Approximate values from a learned model for materials that may not exist (not calculations):

ordered Sr0.5Ca0.5Ag (P4/mmm) by ML-DFT (r2SCAN) -> interband contribution to ε_2 at 1 eV 4.04
Hf1 Ir1 Mg1 Zn1 (F-43m) by ML-DFT (r2SCAN) -> interband contribution to ε_2 at 1 eV 28.9
Cu1 S1 Se1 Zn1 (R3m) by ML-DFT (r2SCAN) -> interband contribution to ε_2 at 1 eV 7.3
Ca3 Ni3 Si2 (Pnma) by ML-DFT (r2SCAN) -> interband contribution to ε_2 at 1 eV 29.9
La3 Sc2 Zn3 (Immm) by ML-DFT (r2SCAN) -> interband contribution to ε_2 at 1 eV 35.3
In1 Ir1 Mg1 (P-62m) by ML-DFT (r2SCAN) -> interband contribution to ε_2 at 1 eV 39.3
La2 P3 Pd6 (P-62m) by ML-DFT (r2SCAN) -> interband contribution to ε_2 at 1 eV 30.8
Zr3Al8Zn2Ag3Au (P-62m) by ML-DFT (r2SCAN) -> interband contribution to ε_2 at 1 eV 38.6
As1 Bi1 P2 S4 Sc8 (P2/m) by ML-r2SCAN+rVV10 -> interband contribution to ε_2 at 1 eV 6.9
Mo1 Nb1 Ni1 Zr1 (F-43m) by ML-DFT (r2SCAN) -> interband contribution to ε_2 at 1 eV 58
LaPtAuAl2 (P4/nmm) by ML-DFT (r2SCAN) -> interband contribution to ε_2 at 1 eV 35.1
P3 Rh6 Si1 Sr1 (I4/mmm) by ML-DFT (r2SCAN) -> interband contribution to ε_2 at 1 eV 28.9